Surrogate-model predictions

{"formula": "CSi", "sg": "P6₃mc, #186", "case": "carbon-vacancy-assisted migration of carbon-site lutetium, 4H, q = +1", "xc": "ML-r2SCAN meta-GGA", "migration barrier [eV]": 5.79}
{"formula": "monoclinic HfO2", "sg": "P21/c", "case": "Ba on Hf's site next to Sr on Hf's site", "xc": "surrogate HSE06 hybrid DFT", "pair binding energy for Ba_{Hf}′′ + Sr_{Hf}′′ ⇌ (Ba_{Hf}-Sr_{Hf})′′′′ (> 0 is attractive) [eV]": -0.38}
{"formula": "zinc-blende InP", "sg": "F-43m", "case": "interstitial Mn next to interstitial Na", "xc": "estimated HSE06 hybrid DFT", "remark": "shallow levels aren't counted", "(2+/3+) charge transition level above the VBM [eV]": 0.14}
{"formula": "sapphire (Al₂O₃)", "case": "nearest-neighbor P_{Al}–Feᵢ pair", "xc": "ML-HSE06 hybrid DFT", "remark": "shallow levels aren't counted", "(2+/3+) charge transition level above the VBM [eV]": 3.52}